Estimates for ideal, clean interfaces

We ran ML-estimated r²SCAN+rVV10 on the BaSO₄ (100) (baryte type)/Ni (111) interface (remark: this method failed a lab check: a work of adhesion's change between two substrates) and found that its work of separation is 0.64 J/m².
When hexagonal Na₃As (0001) covered by cubic Ti₂C (100) is calculated with ML-estimated r²SCAN+rVV10 (remark: this method failed a lab check: work of separation), the work of separation is 1.2 J/m².
When L12 ScRh₃ (111) covered by cubic BaNbO₃ (111) is calculated with ML-estimated r²SCAN+rVV10, the work of separation is 4.5 J/m².
When I4/mcm Mo5Ge3(110) on C2/m NbAs2(20-1) is calculated with ML-estimated r²SCAN+rVV10, the work of separation is 2.82 J/m².
We ran ML-estimated r²SCAN+rVV10 on Fm-3m PbS(111) on R-3m Bi2Te2Se(0001) and found that its work of separation is 0.32 J/m².
We ran ML-estimated r²SCAN+rVV10 on cubic AgBr (100) covered by tetragonal Ti₄O₅ (100) (remark: this method failed a lab check: work of separation) and found that its work of separation is 1.51 J/m².
We ran ML-estimated r²SCAN+rVV10 on cubic LiBr (100) covered by tetragonal CaMoO₄ (101) and found that its work of separation is 0.41 J/m².
When antiperovskite Sr₃BiN (110) covered by cubic Si (110) is calculated with ML-estimated r²SCAN+rVV10, the work of separation is 1.5 J/m².
We ran ML-estimated r²SCAN+rVV10 on D03 LaMg₃ (111) covered by cubic TiIr₃ (111) and found that its work of separation is 3.61 J/m².
When P21/m V2O5(001) on R-3m Bi2Se3(0001) is calculated with ML-estimated r²SCAN+rVV10, the work of separation is 0.21 J/m².
When the ThO₂ (110) (fluorite type)/Na (110) interface is calculated with ML-estimated r²SCAN+rVV10 (remark: this method failed a lab check: a work of adhesion's change between two substrates), the work of separation is 0.53 J/m².
We ran ML-estimated r²SCAN+rVV10 on fluorite CaF₂ (110) covered by cubic TlBr (110) and found that its work of separation is 0.72 J/m².
We ran ML-estimated r²SCAN+rVV10 on orthorhombic TlF₃ (101) covered by orthorhombic Nb₃B₄ (001) (remark: this method failed a lab check: work of separation) and found that its work of separation is 6.44 J/m².
When hexagonal TiB₂ (101̄2) covered by tetragonal TaMoN (001) is calculated with ML-estimated r²SCAN+rVV10, the work of separation is 3.18 J/m².
When tetragonal CuAlS₂ (110) covered by zinc-blende AlSb (100) is calculated with ML-estimated r²SCAN+rVV10, the work of separation is 0.79 J/m².
We ran ML-estimated r²SCAN+rVV10 on cubic PdCu₃ (100) covered by orthorhombic IrGe (011) and found that its work of separation is 2.91 J/m².
We ran ML-estimated r²SCAN+rVV10 on orthorhombic ZrSi (111) covered by bcc Mo (100) and found that its work of separation is 4.05 J/m².
We ran ML-estimated r²SCAN+rVV10 on Pm-3n Nb3Au(110) on P-43m Cu3NbS4(100) (remark: this method failed a lab check: work of separation) and found that its work of separation is 2.65 J/m².
When rhombohedral MoB₂ (101̄1) covered by tetragonal TiH₂ (112) is calculated with ML-estimated r²SCAN+rVV10, the work of separation is 3.34 J/m².
When orthorhombic LaGaO₃ (100) covered by hexagonal Zr (0001) is calculated with ML-estimated r²SCAN+rVV10 (remark: this method failed a lab check: work of separation), the work of separation is 3.2 J/m².
We ran ML-estimated r²SCAN+rVV10 on the V₂C (110) (ζ-Fe2N type)/Bi (0001) interface (remark: this method has passed no lab check, and failed one on pairs that react) and found that its work of separation is 2.04 J/m².
We ran ML-estimated r²SCAN+rVV10 on β-Ta₂N (0001) covered by fcc Rh (111) and found that its work of separation is 6.39 J/m².
We ran ML-estimated r²SCAN+rVV10 on P63/mmc Nb2GaC(0001) on Pm-3m HoTl(100) and found that its work of separation is 3.5 J/m².
We ran ML-estimated r²SCAN+rVV10 on palmierite-type Sr₃V₂O₈ (011̄5) covered by fcc Ag (111) (remark: this method failed a lab check: work of separation) and found that its work of separation is 0.73 J/m².